# Machine-learning estimates for possibly hypothetical materials (not calculations)

According to ML-DFT-r2SCAN, the (10-11) surface of LaZn3PbAu4 (P3m1) has a specific surface energy of 0.79 J/m². At the ML-DFT-r2SCAN level, Hf2Zn4GaAu (Pnnn) shows a Drude plasma frequency of 4.14 eV. At the ML-DD-RSH-CAM level, NF₃ (nitrogen(III) fluoride) (R3m, rhombohedral) shows an estimated VBM–CBM gap of 11.26 eV. According to ML-r2SCAN+rVV10, CsK3Na2Bi2 (P3m1) has a shear elastic modulus of 7.3 GPa. According to ML-r2SCAN+D4, ScGeTe₄ (021) (Cmc2₁, orthorhombic) has a specific surface energy of 0.21 J/m². According to ML-DFT-r2SCAN, LiRhSi₂O₆ (111̄) (C2/c, monoclinic) has a specific surface energy of 1.47 J/m². According to ML-r2SCAN+rVV10, melt-quenched amorphous Pb₇S₉₃ (at.%) (remark: a learned potential made the glass) has a ΔE_form of 0.07 eV atom⁻¹. According to ML-r2SCAN+rVV10, BaSiTeSe₅ (Pbca, orthorhombic) has a m_h* of 1.80 m_0. According to ML-r2SCAN with HSE06's shift, amorphous Sb9Si12Te66S13 (remark: a learned potential made the glass; this method failed a lab check) has an estimated E_Tauc of 0.72 eV. According to an ML model of a dielectric-dependent hybrid+SOC, a LaGa₀.₅Y₀.₅O₃/LaAl₀.₂₅Sc₀.₇₅O₃ heterostructure, (001) orientation, at the in-plane lattice constant of SrTiO₃ (remark: this method failed a lab check) has a valence band offset ΔE_v (positive if lower in the second layer) of -0.15 eV. At the ML-DFT-r2SCAN level, EuSi₂ on GaP(001) shows a γ_int of -0.09 J/m². According to ML-DFT-HSE06, a vacant S site (Va_S) in K₆H₂SO₃ (Pmmn, orthorhombic) (remark: further charges may be stable) has a (+/0) defect level above the top of the valence band of 2.42 eV. At the ML-DFT-r2SCAN level, PbMg₂GeN₄ (Pmn2₁, orthorhombic) shows a m_h* of 1.64 m_0. At the ML-DFT-r2SCAN level, NbCr₂ on 3C-SiC(001) shows a γ_int of 1.87 J/m². At the ML-DFT-r2SCAN level, CaAlSiS₄(SH) (P2₁2₁2₁, orthorhombic) shows a bulk modulus K of 40.4 GPa. According to ML-DFT-r2SCAN, Bi₂ZrO₅ (Fdd2, orthorhombic) has an average linear thermal expansion coefficient at 300 K of 7.0 ppm/K. At the ML-DFT-HSE06 level, melt-quenched amorphous Si₂₉Sb₁₉Te₃₆Se₁₆ (at.%) (remark: a learned potential made the glass) shows an estimated E_g excluding tail states of 1.75 eV. At the ML-DFT-r2SCAN level, CaCu₃Ge₂ (P6/mmm, hexagonal) shows a bulk modulus K of 94 GPa. At the ML-r2SCAN+rVV10 level, the (11-3) surface of NaLiMgSiS4 (Pc) shows a valence band maximum below the vacuum level of 5.82 eV. According to ML-r2SCAN+rVV10, Pd(111) on B-ended TiB2(0001) (aluminium diboride structure) (remark: this method failed a lab check) has an interfacial work of separation of 4.51 J/m². At the ML-HSE06+SOC level, a Cd₀.₁₂₅Mg₀.₈₇₅S₀.₉₃₇₅Se₀.₀₆₂₅/In₀.₁₂₅Ga₀.₈₇₅P heterostructure, (001) orientation, at the in-plane lattice constant of GaAs (remark: this method failed a lab check) shows a conduction band offset ΔE_c (positive if lower in the first layer) of -0.20 eV. At the ML-DFT-r2SCAN level, melt-quenched amorphous Si₀.₄₇Ta₀.₄₅Al₀.₀₈O₁.₂₈₁N₀.₆₀₃ (remark: a learned potential made the glass) shows an energy of formation per atom of -2.24 eV atom⁻¹. At the ML-r2SCAN+rVV10 level, La₂Mg₂I (P6₃/mmc, hexagonal) shows a shear elastic modulus of 18.5 GPa. At the ML-DFT-r2SCAN level, Mn3Ni4Zn (C2/m) shows a bulk modulus K of 155 GPa.